Values estimated by a neural network for known or invented materials.

ML-r2SCAN predicts that Fe₂S₇O₁₇Cl₂ (P2/c) has an estimated minimum vertical band gap in the presence of SOC of 1.3 eV. ML-HSE06 gives Cs₆Li₅Te₂F₁₉ (Pmm2) an estimated minimum vertical band gap in the presence of SOC of 5.4 eV. ML-HSE06 gives Zn₃TeO₆ (R-3) an estimated minimum vertical band gap in the presence of SOC of 3.5 eV. ML-r2SCAN+rVV10 gives Na₃AuBr₆ (Immm) an estimated minimum vertical band gap in the presence of SOC of 1.2 eV. ML-HSE06 gives AsN₃ (Fmm2) an estimated minimum vertical band gap in the presence of SOC of 3.2 eV. ML-GW (G0W0 from r2SCAN) gives Ag₂CdSiS₄ (Pmn2₁) an estimated minimum vertical band gap in the presence of SOC of 2.4 eV. ML-HSE06 gives KGeIF₂ (P2₁/m) an estimated minimum vertical band gap in the presence of SOC of 3.7 eV. ML-HSE06 predicts that Y₅Bi₅I₁₈Br₁₂ (I-42m) has an estimated minimum vertical band gap in the presence of SOC of 2.1 eV. ML-HSE06 predicts that FeSc₃O₆ (P-1) has an estimated minimum vertical band gap in the presence of SOC of 4.0 eV. ML-r2SCAN predicts that AgGd₅Nb₄O₁₈ (Cm) has an estimated minimum vertical band gap in the presence of SOC of 2.9 eV. ML-HSE06 gives Cs₂GeBr₄ (I4/mmm) an estimated minimum vertical band gap in the presence of SOC of 1.5 eV. ML-GW (G0W0 from r2SCAN) gives Ce₃Ga₂Ag₃Hg₂S₁₂ (C2/m) an estimated minimum vertical band gap in the presence of SOC of 1.4 eV.